{"formula": "(B,C)O_x-inserted amorphous SiO2/HfO2 (inserted cations: 75% B, 25% C)", "xc": "ML-r²SCAN", "remark": "a learned potential made the glass; this method failed a lab check; the HfO2 is largely crystalline", "shift in threshold voltage [V]": -0.285}
{"formula": "(Ga,Ge)O_x-inserted amorphous SiO2/HfO2 (inserted cations: 50% Ga, 50% Ge)", "xc": "ML-r²SCAN", "remark": "a learned potential made the glass; this method failed a lab check; the HfO2 is largely crystalline", "shift in threshold voltage [V]": 0.069}
{"formula": "(Nd,Ta)O_x-inserted amorphous SiO2/HfO2 (inserted cations: 75% Nd, 25% Ta)", "xc": "ML-r²SCAN", "remark": "a learned potential made the glass; this method failed a lab check; the HfO2 is largely crystalline", "shift in threshold voltage [V]": -0.426}
{"formula": "amorphous SiO2/HfO2 with an oxide layer of 75% Mg and 25% Be", "xc": "ML-r²SCAN", "remark": "a learned potential made the glass; this method failed a lab check; the HfO2 is largely crystalline", "shift in threshold voltage [V]": -0.259}
{"formula": "(Pr,Lu)O_x-inserted amorphous SiO2/HfO2 (inserted cations: 75% Pr, 25% Lu)", "xc": "ML-r²SCAN", "remark": "a learned potential made the glass; this method failed a lab check; the HfO2 is largely crystalline", "shift in threshold voltage [V]": -0.523}
{"formula": "(Ti,Rb)O_x-inserted amorphous SiO2/HfO2 (inserted cations: 75% Ti, 25% Rb)", "xc": "ML-r²SCAN", "remark": "a learned potential made the glass; this method failed a lab check; the HfO2 is largely crystalline", "shift in threshold voltage [V]": -0.692}
{"formula": "(In,Ga)O_x-inserted amorphous SiO2/HfO2 (inserted cations: 75% In, 25% Ga)", "xc": "ML-r²SCAN", "remark": "a learned potential made the glass; this method failed a lab check; the HfO2 is largely crystalline", "shift in threshold voltage [V]": -0.109}
{"formula": "(Ba,Te)O_x-inserted amorphous SiO2/HfO2 (inserted cations: 75% Ba, 25% Te)", "xc": "ML-r²SCAN", "remark": "a learned potential made the glass; this method failed a lab check; the HfO2 is largely crystalline", "shift in threshold voltage [V]": -1.191}
{"formula": "amorphous SiO2/HfO2 with an oxide layer of 75% Pa and 25% P", "xc": "ML-r²SCAN", "remark": "a learned potential made the glass; this method failed a lab check; the HfO2 is largely crystalline", "shift in threshold voltage [V]": -0.322}
{"formula": "(Eu,Ho)O_x-inserted amorphous SiO2/HfO2 (inserted cations: 50% Eu, 50% Ho)", "xc": "ML-r²SCAN", "remark": "a learned potential made the glass; this method failed a lab check; the HfO2 is largely crystalline", "shift in threshold voltage [V]": -0.395}
{"formula": "(Zr,Mo)O_x-inserted amorphous SiO2/HfO2 (inserted cations: 75% Zr, 25% Mo)", "xc": "ML-r²SCAN", "remark": "a learned potential made the glass; this method failed a lab check; the HfO2 is largely crystalline", "shift in threshold voltage [V]": -0.143}
{"formula": "(La,Ga)O_x-inserted amorphous SiO2/HfO2 (inserted cations: 75% La, 25% Ga)", "xc": "ML-r²SCAN", "remark": "a learned potential made the glass; this method failed a lab check; the HfO2 is largely crystalline", "shift in threshold voltage [V]": -0.517}
{"formula": "amorphous SiO2/HfO2 with an oxide layer of 75% Ga and 25% P", "xc": "ML-r²SCAN", "remark": "a learned potential made the glass; this method failed a lab check; the HfO2 is largely crystalline", "shift in threshold voltage [V]": -0.002}
{"formula": "(Y,Nb)O_x-inserted amorphous SiO2/HfO2 (inserted cations: 75% Y, 25% Nb)", "xc": "ML-r²SCAN", "remark": "a learned potential made the glass; this method failed a lab check; the HfO2 is largely crystalline", "shift in threshold voltage [V]": -0.284}
{"formula": "(Ho,Ta)O_x-inserted amorphous SiO2/HfO2 (inserted cations: 75% Ho, 25% Ta)", "xc": "ML-r²SCAN", "remark": "a learned potential made the glass; this method failed a lab check; the HfO2 is largely crystalline", "shift in threshold voltage [V]": -0.235}
{"formula": "(Pr,Li)O_x-inserted amorphous SiO2/HfO2 (inserted cations: 75% Pr, 25% Li)", "xc": "ML-r²SCAN", "remark": "a learned potential made the glass; this method failed a lab check; the HfO2 is largely crystalline", "shift in threshold voltage [V]": -0.718}
{"formula": "(C,Te)O_x-inserted amorphous SiO2/HfO2 (inserted cations: 50% C, 50% Te)", "xc": "ML-r²SCAN", "remark": "a learned potential made the glass; this method failed a lab check; the HfO2 is largely crystalline", "shift in threshold voltage [V]": -0.916}
{"formula": "amorphous SiO2/HfO2 with an oxide layer of 75% Pb and 25% Ti", "xc": "ML-r²SCAN", "remark": "a learned potential made the glass; this method failed a lab check; the HfO2 is largely crystalline", "shift in threshold voltage [V]": -0.736}
{"formula": "amorphous SiO2/HfO2 with an oxide layer of 50% Cs and 50% Nb", "xc": "ML-r²SCAN", "remark": "a learned potential made the glass; this method failed a lab check; the HfO2 is largely crystalline", "shift in threshold voltage [V]": -1.214}
{"formula": "(Cs,Hg)O_x-inserted amorphous SiO2/HfO2 (inserted cations: 75% Cs, 25% Hg)", "xc": "ML-r²SCAN", "remark": "a learned potential made the glass; this method failed a lab check; the HfO2 is largely crystalline", "shift in threshold voltage [V]": -1.995}
{"formula": "(Hg,La)O_x-inserted amorphous SiO2/HfO2 (inserted cations: 50% Hg, 50% La)", "xc": "ML-r²SCAN", "remark": "a learned potential made the glass; this method failed a lab check; the HfO2 is largely crystalline", "shift in threshold voltage [V]": -0.765}
{"formula": "(Y,In)O_x-inserted amorphous SiO2/HfO2 (inserted cations: 75% Y, 25% In)", "xc": "ML-r²SCAN", "remark": "a learned potential made the glass; this method failed a lab check; the HfO2 is largely crystalline", "shift in threshold voltage [V]": -0.330}
{"formula": "(La,Pb)O_x-inserted amorphous SiO2/HfO2 (inserted cations: 75% La, 25% Pb)", "xc": "ML-r²SCAN", "remark": "a learned potential made the glass; this method failed a lab check; the HfO2 is largely crystalline", "shift in threshold voltage [V]": -0.739}
{"formula": "(Lu,W)O_x-inserted amorphous SiO2/HfO2 (inserted cations: 75% Lu, 25% W)", "xc": "ML-r²SCAN", "remark": "a learned potential made the glass; this method failed a lab check; the HfO2 is largely crystalline", "shift in threshold voltage [V]": -0.121}